ML estimates for known or invented materials (not calculations).

ML-HSEsol predicts that SrZnAsO [P-3m1, #164] (remark: without LO-TO splitting) has a highest zone-center phonon of 470 cm⁻¹. ML-r2SCAN+U gives Mg$_{2}$VF$_{6}$ [P-31m, #162] (remark: without LO-TO splitting) a highest zone-center phonon of 520 cm⁻¹.